Machine-learning estimates

[ML-DFT-r2SCAN] SrZr on top of ZrO2 (remark: a learned potential made the glass): ideal work of separation with unrelaxed surfaces = 3.15 J/m²
[ML-r2SCAN+rVV10] MgSb4 [C2/m]: estimated Eg = 0.00 eV
[ML-r2SCAN+rVV10] amorphous Ti63Si37 oxide (remark: a learned potential made the glass): gravimetric density = 3.13 g cm⁻³
[ML-r2SCAN with HSE06 band edges] Si5O(PO4)6 [R-3], Al on Si's site (remark: further charges may be stable): E(-/0) - E_VBM = 1.73 eV
[ML-DFT-r2SCAN] Ru4ZnGa3 [P-4m2]: rigidity modulus = 97 GPa
[ML-DFT-r2SCAN] As8ScTi3Ru4O24 [P-1], neutral O vacancy, O-rich: E_f = 3.54 eV
[ML-DFT-r2SCAN] MnTaY2Si2 [P-4m2]: estimated Eg = 0.00 eV
[ML-DFT-r2SCAN] GaN(000-1) covered by Ti2N: interfacial energy per unit area (γ_int) = -0.05 J/m²
[ML-DFT-r2SCAN] Sn2Mg2As3P [Cc]: r2SCAN-calculated ε_inf = 9.3
[ML-r2SCAN+rVV10] amorphous Ge61Si20Hf19 oxide (remark: a learned potential made the glass): Young's modulus = 60 GPa
[ML-DFT-r2SCAN] ZnSO4 [Cmcm]: hole effective mass = 1.71 m_0
[ML-r2SCAN+rVV10] Mo-ended A15-type Mo3Si(110) covered by Ti(0001) (remark: this method failed a lab check): interfacial work of separation = 4.91 J/m²